ML estimates for known or invented materials (not first-principles results).

Calculations on the (312) surface of Ti3OsH (Cmcm) with ML-r2SCAN yield a work function φ of 4.0 eV. Calculations on In0.4375Ga0.5625As/Al0.6875Ga0.3125As0.375P0.625 on Zn0.3125Mg0.6875S(001) with ML-HSE06 + SOC (remark: this method failed a lab check) yield a barrier height for holes going from the first layer to the second layer of 0.9 eV. With ML-r2SCAN+rVV10, we obtain for tin (100)/sodium tantalate (001) (orthorhombic perovskite structure) (remark: this method failed a lab check) an interface separation energy of 0.5 J m-2. With ML-r2SCAN with HSE06 band edges, we obtain for F_Na in tetragonal Na2SrCeF8 (I-4m2) (at the allowed chemical potentials that minimize its formation energy) (remark: further charges may be stable) a formation energy for EF in the middle of the band gap of 1.9 eV. With ML-r2SCAN+rVV10 with HSE06 band edges, we obtain for rhombohedral bismuth telluride (0001)/orthorhombic germanium monosulfide (100) a barrier height for holes going from the film to the substrate of -0.3 eV. Calculations on monoclinic Zr3Zn3Ga2Cu2S10 (Cm) with ML-r2SCAN yield an E_f of -1.1 eV per atom. With ML-r2SCAN+rVV10 with HSE06 band edges, we obtain for H_i in orthorhombic MoO3 (Pnma) (remark: further charges may be stable) a donor level (+/0) above Ev of 2.6 eV. Calculations on orthorhombic TbIrSe3 (Pnma) with ML-r2SCAN+rVV10 yield a shear modulus G of 47 GPa.